Li3 S5 Ti2 Tl1 (P-6m2) was studied in ML-DFT (r2SCAN), where its Young's modulus equals 84 GPa.
A carbon dopant on an oxygen site in K1 O10 Tl7 U2 (Cm) was studied in ML-r2SCAN, against HSE06's band edges, where its deepest defect transition level, from the nearer of the VBM and CBM equals 1.11 eV.